To the reader: each result here is what a machine-learned model estimates the named functional would give, not a calculation or measurement. Some random noise has been added.

The value we adopt for the ML-r2SCAN+rVV10 relaxed work of adhesion of the interface between CuAu(101) and LiF(001) (rock salt structure) containing 10.1 atoms/nm² of B (remark: this method failed a lab check: a work of adhesion's change between two substrates) is 0.51 J/m2.
For the Al interstitial as a nearest neighbour of the Cr-on-Cu substitution in cuprite Cu2O, the ML-HSE06 neutral binding energy (referenced to the two isolated neutral defects, positive if pairing is favoured) is 1.57 eV.
If you need the binding energy (separated minus paired, all defects neutral) for an interstitial Li atom with a single S atom replacing O as its nearest neighbour in α-quartz SiO2, ML-HSE06 gives -0.1 eV.
ML-HSE06 pair dissociation energy (energy needed to split the neutral pair into isolated neutral defects) for the 1NN complex of the As-on-P substitution with Te occupying one P site in InP: 0.6 eV.
Within the ML-HSE06 approximation, the binding energy (separated minus paired, all defects neutral) for the centre in cuprite Cu2O resulting from the capture of one W atom in an interstitial position by the O vacancy takes the value about 1.40 eV.
Result for the defect in germanium made by adding interstitial Au to a single Be3V defect, ML-HSE06 level, incremental binding energy (separate cluster and interstitial minus the combined complex, all neutral): 4.71 eV.
The defect-pair binding energy for a defect pair in bixbyite In2O3 with one Mo atom in an interstitial position next to Bi substituting for O (remark: all defects neutral), according to ML-HSE06, is 1.20 eV.
